Output of a DFT surrogate for materials that may not exist (not calculations):

crystal, symmetry, theory, remark, result
Ti(0001) on Zr-ended CaZrO3(010) (orthorhombic perovskite structure), -, ML-r2SCAN+rVV10 with HSE06 band edges, -, ΦBn 1.3 eV
interface between Mg₃Mo and a-Al₂O₃, -, ML-DFT-r2SCAN, a learned potential made the glass, work of separation W_sep without relaxation 1.6 J/m^2
crystalline Pd on amorphous HfSiO4, -, ML-DFT-r2SCAN, a learned potential made the glass; this method failed a lab check, metal gate effective work function 5.4 eV
CaMg₉Ga₃ (20-1), #12, ML-DFT (LDA), -, surface energy γ 0.8 J/m^2